Approximate values from a learned model for real and hypothetical materials (not first-principles results):

When Cu$_2$CoTeO$_6$ (No. 15) is calculated with ML-r2SCAN+U, the energy of formation is -1.03 eV per atom.
When Y$_6$Ti$_9$Te$_5$Se$_7$ (No. 71) is calculated with ML-r2SCAN+rVV10, the energy of formation is -1.35 eV per atom.
When titanium pyrophosphate (No. 58) is calculated with ML-r²SCAN, the energy of formation is -2.67 eV per atom.
We ran ML-r2SCAN+U on CaMnV$_4$SnO$_{10}$ (No. 1) and found that its energy of formation is -2.44 eV per atom.
When U$_6$Sn$_2$ON (No. 225) is calculated with ML-r²SCAN, the energy of formation is -0.92 eV per atom.
When Sr2InGaO5 (Pnma) is calculated with ML-r²SCAN, the energy of formation is -2.48 eV per atom.
When CaEu3Si4Pd4 (P4mm) is calculated with ML-r²SCAN, the energy of formation is -0.83 eV per atom.
We ran ML-r2SCAN+rVV10 on Y(Mo$_4$H$_6$P$_8$)(P$_3$)$_2$ (No. 2) and found that its energy of formation is -0.41 eV per atom.
We ran ML-r2SCAN+U on MnZn2F6 (P42/mnm) and found that its energy of formation is -2.74 eV per atom.
When Th$_6$Sb$_3$TeSe$_2$ (No. 38) is calculated with ML-r2SCAN+rVV10, the energy of formation is -1.33 eV per atom.
When ScTaTi2Si2Ge2Ru4 (C2) is calculated with ML-r²SCAN, the energy of formation is -0.77 eV per atom.
When Fe$_5$Co$_7$ (No. 12) is calculated with ML-r²SCAN, the energy of formation is -0.12 eV per atom.